Surrogate-model predictions

Formula & Symmetry & Case & Theory & Remark & Result \\
\hline
wurtzite ZnO & - & 1NN complex of substitutional Si on the Zn site with one F atom in place of a host O atom & surrogate HSE06 & - & energy lowering upon pairing, F_O(+1) + Si_Zn(+2) → F_O–Si_Zn(+3) -1.35 eV \\
beta-Ga2O3 & - & P-on-O substitution directly beside a single I atom replacing O & surrogate HSE06 & shallow levels aren't counted & +2/0 thermodynamic level (from VBM) 2.4 eV \\
α-quartz SiO2 & - & vacant Si site paired with a K_i interstitial & estimated HSE06 & - & binding energy (positive if they attract) (v_Si(-2) + K_i(+1) → v_Si–K_i(-1)) 4.57 eV \\
m-ZrO2 & - & complex of a P_O substitution and a H_i interstitial & ML-estimated HSE06 & - & pair binding energy (P_O(+1) + H_i(+1) → P_O–H_i(+2)) 0.75 eV \\
monoclinic HfO2 & P21/c & N occupying one O site adjacent to the Cu_Hf substitutional defect & ML-predicted HSE06 & - & energy released by the reaction Cu_Hf(-1) + N_O(+4) → Cu_Hf–N_O(+3) 3.28 eV \\
InGaZnO4 & P2/m & Hf on Zn's site next to interstitial vanadium (V, which isn't a vacancy), an ordered alloy & estimated HSE06 & - & binding energy (positive if they attract) (Hf_Zn(+2) + vanadium_i(+2) → Hf_Zn–vanadium_i(+4)) -1.18 eV \\
bixbyite In2O3 & - & Cl occupying one O site next to a single In vacancy & ML-predicted HSE06 & shallow levels aren't counted & thermodynamic +1/0 level above the valence band 1.78 eV \\
4H-SiC & - & substitutional Sc on the C site and substitutional Te on the C site on neighbouring sites & ML-HSE06 & shallow levels aren't counted & ε(+3/+2) above the valence band maximum 0.62 eV \\
MgO & Fm-3m & Cd atom occupying a Mg site next to a S atom occupying an O site & ML-HSE06 & - & binding energy (positive if they attract) (between neutral defects) 0.29 eV \\
Y3Al5O12 & - & Te_i, q = +6, garnet & ML-predicted r2SCAN & - & migration barrier 2.52 eV \\
α-Al2O3 & - & Al atom occupying an O site next to P at an Al site & surrogate HSE06 & shallow levels aren't counted & +5/+3 level, VBM-referenced 2.73 eV \\
bulk 2H-WSe2 & - & 1NN complex of C on the Se sublattice with a single Ti atom replacing W & ML-HSE06 & - & association energy for C_Se(0) + Ti_W(0) → C_Se–Ti_W(0) 0.24 eV \\
TiO2 & P42/mnm & Ta_Ti-V_Ti pair with charge -3, rutile & surrogate r2SCAN & - & long-range migration barrier 2.42 eV \\
diamond cubic Si & - & nearest-neighbour configuration of a single S atom replacing Si and Pd at a site normally held by Si & ML-predicted HSE06 & shallow levels aren't counted & ε(+1/0) referenced to the valence band edge 0.67 eV \\
rhombohedral LaAlO3 & R-3c & F on O's site next to interstitial La & estimated HSE06 & - & binding energy (positive if they attract) (between neutral defects) 0.61 eV \\
orthorhombic Si2N2O & - & interstitial Ni atom immediately neighbouring the O_N substitutional defect & ML-estimated HSE06 & - & binding energy (positive if they attract) (Fermi level at the valence band's top) -1.45 eV \\